1. Tl₂TcBr₄Cl₂ in C2/m, #12: ML-r2SCAN+rVV10 average electron effective mass 2.2 mₑ
2. C16H18 in C2/c: ML-r2SCAN+rVV10 average electron effective mass 3 mₑ
3. Rb₂YbPaCl₈ in Cmmm, #65: ML-r2SCAN+rVV10 average electron effective mass 6 mₑ
4. La3GaTe6 in Cmc21: ML-r2SCAN+rVV10 average electron effective mass 0.6 mₑ
5. HgZr₂Br₄ in C2/m, #12: ML-r2SCAN+rVV10 average electron effective mass 1.0 mₑ
6. TiAl7B2N10 in Cmc21: ML-r²SCAN average electron effective mass 3 mₑ
7. CsRbZrNp₂Te₆ in C2, #5: ML-r2SCAN+rVV10 average electron effective mass 0.7 mₑ
8. LaY₃Te₈Mo₃Se₄ in P2₁, #4: ML-r2SCAN+rVV10 average electron effective mass 1.3 mₑ
9. KSnF₄ in Amm2, #38: ML-r²SCAN average electron effective mass 1.2 mₑ
10. Cs₂TlMnCl₈ in P1̄, #2: ML-r2SCAN+U+rVV10 average electron effective mass 4 mₑ
11. AgSeSbO₆ in P3̄1c, #163: ML-r²SCAN average electron effective mass 0.3 mₑ
12. LaInIrO6 in Imm2: ML-r²SCAN average electron effective mass 2.3 mₑ